# Surrogate-model predictions (not first-principles results)

With an ML model of a dielectric-dependent hybrid+SOC, we obtain for β-Ga2O3/β-Al1.5In0.5O3 on β-AlGaO3(−201) (remark: this method failed a lab check) an electron barrier from the first layer into the second of 0.93 eV.

Calculations on a KNbO3/Sr0.5Pb0.5Zr0.5Ge0.5O3 heterostructure, strained to NdScO3 (001) with an ML model of a dielectric-dependent hybrid+SOC (remark: this method failed a lab check) yield an electron barrier from the first layer into the second of 2.21 eV.

Calculations on β-Al1.5Ga0.5O3/β-AlGaO3 on β-Al0.75In0.25GaO3(001) with an ML model of a dielectric-dependent hybrid+SOC (remark: this method failed a lab check) yield an electron barrier from the first layer into the second of -0.38 eV.

Calculations on a SrTiO3/KNb0.75Ta0.25O3 heterostructure, strained to SrSnO3 (001) with an ML model of a dielectric-dependent hybrid+SOC (remark: this method failed a lab check) yield an electron barrier from the first layer into the second of -0.51 eV.

With an ML model of a dielectric-dependent hybrid+SOC, we obtain for a β-Ga1.5In0.5O3/β-Ga1.5Al0.5O3 heterostructure, strained to β-Ga2O3 (−201) (remark: this method failed a lab check) an electron barrier from the first layer into the second of 0.51 eV.

Calculations on a Ca0.5Sr0.5HfO3/CaHfO3 heterostructure, strained to BaTiO3 (001) with an ML model of a dielectric-dependent hybrid+SOC (remark: this method failed a lab check) yield an electron barrier from the first layer into the second of 0.26 eV.

With an ML model of a dielectric-dependent hybrid+SOC, we obtain for a β-AlGaO3/β-AlGa0.75In0.25O3 heterostructure, strained to β-Al0.25Ga1.75O3 (010) (remark: this method failed a lab check) an electron barrier from the first layer into the second of -0.50 eV.

With an ML model of a dielectric-dependent hybrid+SOC, we obtain for a SrSnO3/Ca0.5Pb0.5Zr0.5Hf0.5O3 heterostructure, strained to SrSn0.75Ti0.25O3 (001) (remark: this method failed a lab check) an electron barrier from the first layer into the second of 1.79 eV.

Calculations on a SrSnO3/LaLu0.75Al0.25O3 heterostructure, strained to SrZr0.5Hf0.5O3 (001) with an ML model of a dielectric-dependent hybrid+SOC (remark: this method failed a lab check) yield an electron barrier from the first layer into the second of 3.28 eV.

With an ML model of a dielectric-dependent hybrid+SOC, we obtain for a BiGaO3/PbTiO3 heterostructure, strained to BaTiO3 (001) (remark: this method failed a lab check) an electron barrier from the first layer into the second of -0.39 eV.

Calculations on Ba0.5Sr0.5Zr0.25Sn0.75O3/LaAl0.25In0.75O3 on Ba0.5Pb0.5TiO3(001) with an ML model of a dielectric-dependent hybrid+SOC (remark: this method failed a lab check) yield an electron barrier from the first layer into the second of 0.88 eV.

Calculations on PbZr0.5Hf0.5O3/Ba0.5Sr0.5ZrO3 on BaSnO3(001) with an ML model of a dielectric-dependent hybrid+SOC (remark: this method failed a lab check) yield an electron barrier from the first layer into the second of 0.95 eV.

With an ML model of a dielectric-dependent hybrid+SOC, we obtain for a KNbO3/BiY0.75Al0.25O3 heterostructure, strained to Sr0.5Pb0.5Sn0.75Ti0.25O3 (001) (remark: this method failed a lab check) an electron barrier from the first layer into the second of 1.52 eV.

Calculations on a PbTiO3/AgNbO3 heterostructure, strained to SrZrO3 (001) with an ML model of a dielectric-dependent hybrid+SOC (remark: this method failed a lab check) yield an electron barrier from the first layer into the second of -0.34 eV.

Calculations on a Bi0.5La0.5InO3/Sr0.5Ca0.5Hf0.25Sn0.75O3 heterostructure, strained to Ba0.5Pb0.5SnO3 (001) with an ML model of a dielectric-dependent hybrid+SOC (remark: this method failed a lab check) yield an electron barrier from the first layer into the second of -0.14 eV.

With an ML model of a dielectric-dependent hybrid+SOC, we obtain for a PbTi0.75Hf0.25O3/Y0.5La0.5ScO3 heterostructure, strained to SrHf0.25Ti0.75O3 (001) (remark: this method failed a lab check) an electron barrier from the first layer into the second of 2.88 eV.